Predictions of a model fitted to DFT for known or invented materials

crystal; space group; case; method; electron work function [eV]
Ti2AuC; R-3m; (01-12) face; ML-r²SCAN; 4.02
Sc5B12; R-3m; (0001) surface; ML-r²SCAN; 4.21
Zr12RhGe3; Fm-3; (210) surface; ML-r²SCAN; 3.60
GeNbTe6; P-1; (-111) face; ML-r2SCAN+rVV10; 4.57